Q: What does ML-DD-RSH-CAM give for In on Si's site in Si3N4 (P63/m) (remark: further charges may be stable)?
A: The transition level ε(0/−1) measured down from the CBM is 5.41 eV.

Task: estimate the ML-r²SCAN+rVV10 with HSE06 band edges result for N on O's site in WO3 (P21/m) (remark: further charges may be stable).
Answer: transition level ε(0/−1) measured down from the CBM 1.36 eV

Q: What does ML-DD-RSH-CAM give for Te on the I site (TeI) in RbUO3I (I2_12_12_1, no. 24) (remark: further charges may be stable)?
A: The transition level ε(0/−1) measured down from the CBM is 1.40 eV.

Task: estimate the ML-r²SCAN with HSE06 band edges result for F on the O site (FO) in La3AsO3 (C2/m, no. 12) (remark: further charges may be stable).
Answer: transition level ε(0/−1) measured down from the CBM 0.28 eV

Q: What does ML-r²SCAN with HSE06 band edges give for a H interstitial (H_i) in antimony sulfate (P2_1/c, no. 14) (remark: further charges may be stable)?
A: The transition level ε(0/−1) measured down from the CBM is 2.68 eV.

Task: estimate the ML-r²SCAN+rVV10 with HSE06 band edges result for a H interstitial (H_i) in HgZnGeS4 (I-4, no. 82) (remark: further charges may be stable).
Answer: transition level ε(0/−1) measured down from the CBM 0.36 eV

Q: What does ML-DD-RSH-CAM give for interstitial O (O_i) in Ca3(CoO3)2 (R-3c, no. 167) (remark: further charges may be stable)?
A: The transition level ε(0/−1) measured down from the CBM is 1.57 eV.

Task: estimate the ML-HSE06 result for a vacancy on the Mo sublattice (VMo) in Mo3Te2Se4 (P-6m2, no. 187) (remark: further charges may be stable).
Answer: transition level ε(0/−1) measured down from the CBM 0.32 eV